These calculated values have been blurred a little, so none is exact

approximate HSE06 predicts that the Lu_Hf-F_i complex in monoclinic HfO2 (remark: Lu_Hf–F_i(0) can rearrange into a lower defect; the host may rearrange around Lu_Hf–F_i(0); the host may rearrange around Lu_Hf–F_i(-1); Lu_Hf–F_i can rearrange into a lower defect) has a ε(0/-1) − E_V of 0.41 eV.